Sr2MnNi3O9 (Cc) by ML-r2SCAN+U and HSE06 → size of hydrostatic d 2.0 pC/N
BaCu2SnSe4 (CBTSe) (P3_121) by ML-DFT-r2SCAN → size of hydrostatic d 0.0 pC/N
SnN2Se3S3 (R3) by ML-r2SCAN+rVV10 and r2SCAN → size of hydrostatic d 3.6 pC/N
BaNi(SeO3)2 (Pmn2_1) by ML-r2SCAN and HSE06 → size of hydrostatic d 4.8 pC/N
HgMgS2 (P-4m2) by ML-DFT-r2SCAN → size of hydrostatic d 0.0 pC/N
SrCaZn2F8 (I-4) by ML-DFT-r2SCAN → size of hydrostatic d 0.0 pC/N
BaWO3 (C222_1) by ML-r2SCAN+U and PBEsol+U → size of hydrostatic d 0.0 pC/N
Y6AlSb3S15 (Pc) by ML-r2SCAN+rVV10 and r2SCAN → size of hydrostatic d 8.3 pC/N
ZnBeTe2 (P-4m2) by ML-DFT-r2SCAN → size of hydrostatic d 0.0 pC/N
Li2ZnFeS4 (I-42m) by ML-DFT-r2SCAN → size of hydrostatic d 0.0 pC/N
Ca4Al6O12Se (I-43m) by ML-DFT-r2SCAN → size of hydrostatic d 0.0 pC/N
BiMg2SbO6 (R3) by ML-DFT-r2SCAN → size of hydrostatic d 2.6 pC/N
ZnMgSe2 (Pmc2_1) by ML-DFT-r2SCAN → size of hydrostatic d 0.4 pC/N
BaW(SeO3)2 (Pmn2_1) by ML-r2SCAN and HSE06 → size of hydrostatic d 7.6 pC/N
BeSe (F-43m) by ML-r2SCAN+rVV10 and r2SCAN → size of hydrostatic d 0.0 pC/N
Tm2SeSO (Pmm2) by ML-DFT-r2SCAN → size of hydrostatic d 1.4 pC/N